Surrogate-model predictions

At the ML-r2SCAN+rVV10 level, a trigonal Ti3O(0001)/trigonal TiTe2(0001) junction shows a work of separation of 2.1 J/m2. At the ML-r2SCAN+rVV10 level, a W5Si3-type V5Si3(101)/monoclinic ScNbO4(010) junction (remark: this method failed a lab check: work of separation) shows a work of separation of 1.7 J/m2. At the ML-r2SCAN+rVV10 level, a SiO2(110) [I-42d]/cubic PbF2(111) junction shows a work of separation of 2 J/m2. According to ML-r2SCAN+rVV10, a TaN(11-20) [P-6m2]/cubic SrCl2(110) junction (remark: this method failed a lab check: work of separation) has a work of separation of 1.1 J/m2.